Estimated by a model fitted to DFT

[ML-predicted HSE06] hexagonal La2O3 (P-3m1), complex of rhenium substituting for lanthanum and a Ta_La substitution: binding energy (positive if they attract) (between neutral defects) = 1 eV
[estimated HSE06] α-quartz SiO2, nearest-neighbour pair of Lu on the Si sublattice and Ga occupying one Si site: neutral-state association energy = 1.05 eV
[surrogate HSE06] Si2N2O (Cmc21), Ag_Si substitutional defect in the first coordination shell of Li occupying one Si site: binding energy (attraction positive) for Ag_Si(-1) + Li_Si(-1) → Ag_Si–Li_Si(-2) = 0.97 eV
[surrogate r2SCAN] LaAlO3, Be_i carrying total charge +2, rhombohedral: migration enthalpy = 1.39 eV
[ML-estimated DFT-HSE06] diamond cubic silicon, Ag at a substitutional site next to a vanadium interstitial defect: pairing energy for (Ag_Si–vanadium_i)′ from Ag_Si′ + vanadium_i^× (isolated defects minus complex) = 1.91 eV
[surrogate HSE06] 2H-MoS2 (P63/mmc), Al on Mo's site next to Ge on Mo's site (remark: shallow levels aren't counted): ε(-2/-3) referenced to the valence band edge = 0.87 eV
[surrogate r2SCAN] InGaAs2, Li interstitial carrying total charge +1, ordered zinc-blende: migration barrier = 0.53 eV
[ML-HSE06] quartz-type GeO2, nearest-neighbor pair of Sn substituting for Ge and Ni on the Ge site: binding energy at E_F = the conduction band's bottom = 0.13 eV
[ML-estimated HSE06] beta-Ga2O3 (C2/m), Y in place of one Ga atom beside Te replacing an O atom: binding energy of the neutral pair = -0.08 eV
[surrogate HSE06] corundum (Al2O3), Y on Al's site next to interstitial Cr (remark: shallow levels aren't counted): +3/+2 level relative to the VBM = 1.66 eV
[ML-estimated r2SCAN] SiC (F-43m), Ba hopping via vacancies, 3C, on C's site, paired with a vacancy of C, charge -4: kinetic barrier to long-range diffusion = 4.99 eV
[ML-r2SCAN] ZrSiO4 (I41/amd), interstitial Ga diffusion, zircon-type, charge +3: diffusion barrier = 0.3 eV
[ML-HSE06] diamond, N on C's site next to Ti on C's site (remark: shallow levels aren't counted): 0/-1 ionization level above the VBM = 4.08 eV
[surrogate HSE06] wurtzite BeO, nearest-neighbour pair of the Na_Be substitutional defect and Zr substituting for Be: binding energy (positive if they attract) (Na_Be(-1) + Zr_Be(+1) → Na_Be–Zr_Be(0)) = 0.91 eV
[estimated HSE06] c-BN, complex of one Mo atom in place of a host B atom and the As_N substitutional defect at nearest-neighbour separation: binding energy for all-neutral constituents = 0.69 eV
[ML-predicted HSE06] monoclinic ZrO2, C in interstitial configuration, q = 0: migration barrier = 2.03 eV